# Learned estimates of DFT results for real and hypothetical materials (not simulated directly)

We ran ML-HSE06 on CsMg2Zn2P3 (Pmmm) and found that its predicted bandgap energy is 1.56 eV.
We ran ML-HSE06 on Ag4Hg2As3P3Se12 (#8) and found that its predicted bandgap energy is 1.45 eV.
We ran ML-HSE06 on Ba2Zn4Mn2As2S5 (#164) and found that its predicted bandgap energy is 1.41 eV.
We ran ML-DD-RSH-CAM with spin-orbit coupling on ordered BaCd0.5Zn0.5S2 (#31) and found that its predicted bandgap energy is 3.39 eV.